Predictions of a model fitted to DFT for possibly hypothetical materials (not first-principles results).

compound	theory	remark	formation energy [eV/atom]
amorphous Si89Nb11 oxynitride with 39% N	ML-DFT (r2SCAN)	a learned potential made the glass	-2.07
a-Se34Te30Ge27Si6Sb3	ML-r2SCAN+D3	a learned potential made the glass	-0.09
a-Sb83Ge17	ML-r2SCAN+D3	a learned potential made the glass	0.00
amorphous Ge78La22 oxynitride with 40% N	ML-DFT (r2SCAN)	a learned potential made the glass	-1.76
a-Se54Te34Ge12	ML-r2SCAN+D3	a learned potential made the glass	0.00
amorphous La74Sr23Si3 oxide	ML-DFT (r2SCAN)	a learned potential made the glass	-3.21
a-Ge34S32Ga18As16	ML-r2SCAN+D3	a learned potential made the glass	-0.22
a-SiO2-Ta2O5-SrO (molar ratio 67.5:25:7.5)	ML-DFT (r2SCAN)	a learned potential made the glass	-2.96
amorphous Si52Y33La15 oxynitride with 34% N	ML-DFT (r2SCAN)	a learned potential made the glass	-2.68
a-Si0.5La0.38Ti0.12O1.04N0.51	ML-DFT (r2SCAN)	a learned potential made the glass	-2.62
a-Se52P22Ga14Ge12	ML-r2SCAN+D3	a learned potential made the glass	-0.29
a-Al2O3-SiO2-MgO-TiO2 (molar ratio 25.8:32.7:30.2:11.3)	ML-DFT (r2SCAN)	a learned potential made the glass	-3.03